Surrogate-model predictions for materials that may not exist (not first-principles results)

We ran ML-r²SCAN on a TiCu2Al contact on CdSe(10-10) and found that its interfacial energy σ is 0.51 J/m².
When an IrTe2 contact on α-Ga2O3(11-20) is calculated with ML-r²SCAN, the interfacial energy σ is 1.43 J/m².
When an Au2Pb contact on GaAs(001) is calculated with ML-r²SCAN, the interfacial energy σ is 0.50 J/m².
We ran ML-r²SCAN on a V2B3 contact on GaAs(001) and found that its interfacial energy σ is 2.02 J/m².
We ran ML-r²SCAN on a Hf2Si contact on diamond(001) and found that its interfacial energy σ is 3.58 J/m².
We ran ML-r²SCAN on a CuAl2 contact on 3C-SiC(110) and found that its interfacial energy σ is 2.06 J/m².
We ran ML-r²SCAN on a ScNi2Ga contact on GaN(000-1) and found that its interfacial energy σ is 0.35 J/m².
We ran ML-r²SCAN on a TiNi contact on GaP(001) and found that its interfacial energy σ is -0.23 J/m².
When an Y2C contact on AlN(10-10) is calculated with ML-r²SCAN, the interfacial energy σ is 1.07 J/m².
We ran ML-r²SCAN on a PdGa contact on InAs(110) and found that its interfacial energy σ is 0.83 J/m².
We ran ML-r²SCAN on LaZn4 on N-terminated diamond(110) and found that its interfacial energy σ is 4.88 J/m².
When a Ni2In contact on InP(110) is calculated with ML-r²SCAN, the interfacial energy σ is 0.16 J/m².
When a HfIr3 contact on Ga2AsSb(110) is calculated with ML-r²SCAN, the interfacial energy σ is 0.74 J/m².
When NbGe2 on InAlP2(110) is calculated with ML-r²SCAN, the interfacial energy σ is 1.10 J/m².
When an Yb3Ge5 contact on diamond(001) is calculated with ML-r²SCAN, the interfacial energy σ is 4.34 J/m².
We ran ML-r²SCAN on a Sm contact on InAlAs2(001) and found that its interfacial energy σ is -3.10 J/m².
When a VSi2 contact on InAlAs2(001) is calculated with ML-r²SCAN, the interfacial energy σ is 1.68 J/m².
We ran ML-r²SCAN on a MgAg contact on N-terminated diamond(111) and found that its interfacial energy σ is 4.05 J/m².
When a Fe5Si3 contact on c-BN(001) is calculated with ML-r²SCAN, the interfacial energy σ is 4.41 J/m².
We ran ML-r²SCAN on Mg2La on ZnS(001) and found that its interfacial energy σ is -2.13 J/m².
We ran ML-r²SCAN on a NiAl contact on InAlAs2(110) and found that its interfacial energy σ is 1.30 J/m².
When RhO2 on In2AsP(001) is calculated with ML-r²SCAN, the interfacial energy σ is -2.69 J/m².
We ran ML-r²SCAN on a EuSi2 contact on Si(001), with segregated Pt and found that its interfacial energy σ is 0.61 J/m².
When a Pd contact on ZnTe(110) is calculated with ML-r²SCAN, the interfacial energy σ is -0.11 J/m².
We ran ML-r²SCAN on a NiP contact on Si(001), with segregated P and found that its interfacial energy σ is 0.90 J/m².
When Ni2Ga3 on CdZnTe2(110) is calculated with ML-r²SCAN, the interfacial energy σ is 1.10 J/m².
When a LaSi contact on BeTe(110) is calculated with ML-r²SCAN, the interfacial energy σ is -0.92 J/m².
We ran ML-r²SCAN on a Pt2Ga3 contact on AlAs(001) and found that its interfacial energy σ is 0.78 J/m².
We ran ML-r²SCAN on Ta2Co on 4H-SiC(000-1) and found that its interfacial energy σ is 1.72 J/m².
When Ru on AlGaN2(10-10) is calculated with ML-r²SCAN, the interfacial energy σ is 3.03 J/m².
We ran ML-r²SCAN on a Be5Au contact on SiGe(110) and found that its interfacial energy σ is 0.98 J/m².
We ran ML-r²SCAN on a MgRh contact on AlSb(110) and found that its interfacial energy σ is -0.21 J/m².